LaMgO3 (P21/c) / ML-r2SCAN+U / average linear thermal expansion coefficient at 300 K: 10 10⁻⁶/K
BiTiCa (P4/nmm, tetragonal) / ML-r2SCAN+rVV10, quasi-harmonic to first order / mean linear thermal expansion coefficient at 300 K from r2SCAN: 13 10⁻⁶/K
PdRh$_{15}$Mo$_{2}$ (P-4, tetragonal) / ML-r2SCAN, quasi-harmonic to first order / mean linear thermal expansion coefficient at 300 K from r2SCAN: 8 10⁻⁶/K
Al$_{8}$Ge$_{7}$As$_{8}$PbSe$_{6}$O$_{42}$ (P312, trigonal) / ML-r2SCAN, quasi-harmonic to first order / mean linear thermal expansion coefficient at 300 K from r2SCAN: 3 10⁻⁶/K
Al$_{2}$FeSc (Cmcm, orthorhombic) / ML-r2SCAN, quasi-harmonic to first order / mean linear thermal expansion coefficient at 300 K from r2SCAN: 11 10⁻⁶/K
RuMn$_{4}$Zr (Fmm2, orthorhombic) / ML-r2SCAN, quasi-harmonic to first order / mean linear thermal expansion coefficient at 300 K from r2SCAN: 11 10⁻⁶/K
Al$_{3}$AgSc$_{2}$ (Pmna, orthorhombic) / ML-r2SCAN, quasi-harmonic to first order / mean linear thermal expansion coefficient at 300 K from r2SCAN: 12 10⁻⁶/K
Mo$_{2}$VTaLi$_{2}$F$_{12}$ (R3, rhombohedral) / ML-r2SCAN, quasi-harmonic to first order / mean linear thermal expansion coefficient at 300 K from r2SCAN: 18 10⁻⁶/K
VScN$_{2}$ (P6$_{3}$/mmc, hexagonal) / ML-r2SCAN, quasi-harmonic to first order / mean linear thermal expansion coefficient at 300 K from r2SCAN: 6 10⁻⁶/K
Rb4As2Se5 (Cm) / ML-r2SCAN / average linear thermal expansion coefficient at 300 K: 28 10⁻⁶/K
Ba2TiO4 (I4/mmm) / ML-r2SCAN, quasi-harmonic to first order / mean linear thermal expansion coefficient at 300 K from r2SCAN: 12 10⁻⁶/K
PtPdNiHf (Pmmm, orthorhombic) / ML-r2SCAN, quasi-harmonic to first order / mean linear thermal expansion coefficient at 300 K from r2SCAN: 9 10⁻⁶/K
MgLa$_{2}$O$_{4}$ (P-1, triclinic) / ML-r2SCAN / average linear thermal expansion coefficient at 300 K: 10 10⁻⁶/K
GeSi$_{3}$S$_{8}$ (P-4, tetragonal) / ML-r2SCAN+rVV10, quasi-harmonic to first order / mean linear thermal expansion coefficient at 300 K from r2SCAN: 9 10⁻⁶/K
Al$_{6}$Mg (Cmcm, orthorhombic) / ML-r2SCAN / average linear thermal expansion coefficient at 300 K: 19 10⁻⁶/K
Sb8S (P-62m) / ML-r2SCAN / average linear thermal expansion coefficient at 300 K: 16 10⁻⁶/K
In$_{3}$W (P-6m2, hexagonal) / ML-r2SCAN / average linear thermal expansion coefficient at 300 K: 14 10⁻⁶/K
InCo$_{4}$Ge$_{3}$ (R3, rhombohedral) / ML-r2SCAN, quasi-harmonic to first order / mean linear thermal expansion coefficient at 300 K from r2SCAN: 14 10⁻⁶/K
ScCuO (R3, rhombohedral) / ML-r2SCAN, quasi-harmonic to first order / mean linear thermal expansion coefficient at 300 K from r2SCAN: 10 10⁻⁶/K
Sc$_{4}$Si$_{2}$O (I4/mmm, tetragonal) / ML-r2SCAN / average linear thermal expansion coefficient at 300 K: 12 10⁻⁶/K
NbTa$_{3}$Na$_{4}$O$_{12}$ (R3, rhombohedral) / ML-r2SCAN / average linear thermal expansion coefficient at 300 K: 12 10⁻⁶/K
NaP$_{3}$O$_{8}$ (P2$_{1}$/c, monoclinic) / ML-r2SCAN, quasi-harmonic to first order / mean linear thermal expansion coefficient at 300 K from r2SCAN: 17 10⁻⁶/K
Pt$_{2}$Co$_{4}$Ba (P4$_{2}$/mnm, tetragonal) / ML-r2SCAN, quasi-harmonic to first order / mean linear thermal expansion coefficient at 300 K from r2SCAN: 15 10⁻⁶/K
Al5B12 (P6/mmm) / ML-r2SCAN / average linear thermal expansion coefficient at 300 K: 9 10⁻⁶/K
Ca3Ta7Nb14O27 (F222) / ML-r2SCAN / average linear thermal expansion coefficient at 300 K: 5 10⁻⁶/K
InTaAs (R-3m, rhombohedral) / ML-r2SCAN+rVV10, quasi-harmonic to first order / mean linear thermal expansion coefficient at 300 K from r2SCAN: 10 10⁻⁶/K
LaTa6InN8 (R-3m) / ML-r2SCAN, quasi-harmonic to first order / mean linear thermal expansion coefficient at 300 K from r2SCAN: 7 10⁻⁶/K
HfTi2As (Cmmm) / ML-r2SCAN, quasi-harmonic to first order / mean linear thermal expansion coefficient at 300 K from r2SCAN: 8 10⁻⁶/K
GaAuBaSe$_{3}$ (P4/n, tetragonal) / ML-r2SCAN, quasi-harmonic to first order / mean linear thermal expansion coefficient at 300 K from r2SCAN: 18 10⁻⁶/K
ZrNi2Tl5 (P4/nmm) / ML-r2SCAN, quasi-harmonic to first order / mean linear thermal expansion coefficient at 300 K from r2SCAN: 22 10⁻⁶/K
Ag$_{5}$Hf (F-43m, cubic) / ML-r2SCAN, quasi-harmonic to first order / mean linear thermal expansion coefficient at 300 K from r2SCAN: 18 10⁻⁶/K
GaZnTe$_{6}$As$_{7}$ (C2/m, monoclinic) / ML-r2SCAN+rVV10 / average linear thermal expansion coefficient at 300 K: 15 10⁻⁶/K